These calculated values have been blurred a little, so none is exact

Task: estimate the approximate HSE06 hybrid DFT result for a defect pair of substitutional Li on the Ga site and a vacant N site in wurtzite gallium(III) nitride in P63mc.
Answer: (1+/1-) charge transition level above the VBM 1.68 eV

Q: What does approximate r2SCAN meta-GGA give for interstitial Cl (Cl_i) diffusion in diamond-cubic carbon in Fd-3m (+1 charge state)?
A: The migration barrier for 3D diffusion is 0.73 eV.

Q: What does approximate HSE06 hybrid DFT give for a defect pair of substitutional B on the Be site and substitutional F on the O site in alpha-beryllia (remark: B_Be–F_O(-4) can rearrange into a lower defect; B_Be–F_O(-4) may not be converged; B_Be–F_O can rearrange into a lower defect)?
A: The binding energy ((B_Be-F_O)′′′′ from B_Be′′′ + F_O′, energy released on pairing) is 2 eV.

Q: What does approximate HSE06 hybrid DFT give for a defect pair of substitutional C on the Al site and substitutional C on the O site in alpha-aluminium oxide (remark: a level of C_Al–C_O may be missing)?
A: The binding energy ((C_Al-C_O)′′′ from C_Al′ + C_O′′, energy released on pairing) is 3.99 eV.

Task: estimate the approximate HSE06 hybrid DFT result for a defect pair of a H interstitial defect and a H interstitial defect in hafnium dioxide in Pca21.
Answer: (0/2-) charge transition level above the VBM 3.94 eV

Q: What does approximate HSE06 hybrid DFT give for a defect pair of substitutional N on the S site and substitutional Nb on the Mo site in 2H-molybdenum(IV) sulfide?
A: The (1-/2-) charge transition level above the VBM is 0.88 eV.

Task: estimate the approximate HSE06 hybrid DFT result for a defect pair of substitutional Al on the Hf site and substitutional W on the Hf site in HZO in Pc (ordered alloy).
Answer: binding energy ((Al_Hf-W_Hf)′ from Al_Hf′ + W_Hf×, energy released on pairing) -0.44 eV

Q: What does approximate HSE06 hybrid DFT give for a defect pair of a C substitutional and the vacancy in germanium-I?
A: The binding energy (neutral defects, energy released on pairing) is 0.31 eV.

Task: estimate the approximate HSE06 hybrid DFT result for Al on Si's site next to Be on Si's site in 4H-SiC in P63mc.
Answer: binding energy ((Al_Si-Be_Si)′ from Al_Si′ + Be_Si×, energy released on pairing) -0.07 eV

Task: estimate the approximate HSE06 hybrid DFT result for a defect pair of substitutional F on the O site and substitutional F on the O site in anatase titania.
Answer: binding energy ((F_O-F_O)•• from F_O• + F_O•, energy released on pairing) -0.01 eV

Q: What does approximate r2SCAN meta-GGA give for interstitial Ga (Ga_i) diffusion in zircon-type hafnium orthosilicate in I41/amd (+1 charge state)?
A: The E_m along [0 0 1] is 0.18 eV.

Q: What does approximate HSE06 hybrid DFT give for a defect pair of substitutional Al on the Zn site and substitutional Al on the Zn site in sphalerite zinc telluride?
A: The binding energy (neutral defects, energy released on pairing) is 0.89 eV.

Q: What does approximate r2SCAN meta-GGA give for As migration by the interstitial mechanism in BN in P63/mmc (hexagonal, charge +1, unpaired electrons: 2)?
A: The migration barrier in the (0 0 1) plane is 0.23 eV.

Task: estimate the approximate HSE06 hybrid DFT result for a defect pair of substitutional Sn on the Ga site and substitutional Zn on the Ga site in cubic gallium(III) arsenide.
Answer: binding energy (neutral defects, energy released on pairing) 1.64 eV

Q: What does approximate HSE06 hybrid DFT give for a defect pair of substitutional Al on the Y site and substitutional Hf on the Y site in cubic yttrium(III) oxide?
A: The (2+/1+) charge transition level above the VBM is 1.04 eV.

Task: estimate the approximate HSE06 hybrid DFT result for a defect pair of substitutional B on the Mg site and substitutional Ti on the Mg site in rock-salt magnesia (remark: B_Mg–Ti_Mg(-3) can rearrange into a lower defect; B_Mg–Ti_Mg(-3) has rearranged away from the named sites; the host may rearrange around B_Mg–Ti_Mg(-3); some electrons of B_Mg–Ti_Mg(-3) may be the host's own; B_Mg–Ti_Mg can rearrange into a lower defect; some electrons of B_Mg(-2) may be the host's own).
Answer: binding energy (Fermi level at the conduction band minimum, energy released on pairing) 1.65 eV